Output of a DFT surrogate for materials that may not exist (not calculations)

According to ML-r2SCAN+rVV10, cesium rubidium potassium iodide (Cs3Rb2KI6) (No. 12) has a hole mass of 3.15 m_e. According to ML-r2SCAN, Sc2GeSi3 (Imm2) has a shear modulus of 48.1 GPa. According to ML-r2SCAN, amorphous In67Sn22Co11 oxide (remark: a learned potential made the glass) has a static dielectric constant of 15.9. At the ML-r2SCAN+rVV10 level, barium scandium selenide (BaScSe2) (No. 166) shows a shear modulus of 35.8 GPa. At the ML-r2SCAN with HSE06 band edges level, a N self-interstitial in rubidium nitride (RbN) (No. 189) (remark: further charges may be stable) shows a transition level above valence band (+1/0) of 0.60 eV. At the ML-r2SCAN+rVV10 level, Mo2C(111) with an Al3Sc(111) overlayer (remark: this method failed a lab check) shows a work of separation of 3.15 J/m². At the ML-r2SCAN+rVV10 level, a (0 2 1)-oriented FrI2Cl5 surface (No. 6) shows an ionization potential of 6.53 eV. According to ML-r2SCAN, zirconium titanium lead oxide (ZrTiPb2O8) (No. 146) (remark: without LO-TO splitting) has a highest zone-center phonon frequency of 722 cm⁻¹. According to ML-HSE06, LiAgF2 (P-4) has a predicted band gap of 3.17 eV. At the ML-r2SCAN+rVV10 level, Sr-terminated SrHfO3(101) with a Cu3Au(111) overlayer (remark: this method failed a lab check) shows a work of separation of 1.02 J/m². At the ML-HSE06+SOC level, Zn0.375Cd0.625Se/AlAs0.25Sb0.75 on InP(001) (remark: this method failed a lab check) shows an electron barrier from the first layer into the second of 0.87 eV. At the ML model of a dielectric-dependent hybrid+SOC level, the AgNbO3/LaScO3 heterojunction, (001) orientation, at the in-plane lattice constant of PrScO3 (remark: this method failed a lab check) shows a hole barrier from the first layer into the second of 0.88 eV.